Machine-learning estimates, not calculations

* film of cubic HoTl(110) on monoclinic Cu₂GeS₃(010): ML-estimated r2SCAN+rVV10 (remark: this method failed a lab check: work of separation) work of separation 2.09 J/m²
* film of tetragonal ZrSiSe(001) on tetragonal PrOI(001): ML-estimated r2SCAN+rVV10 (remark: this method failed a lab check: work of separation) work of separation 0.22 J/m²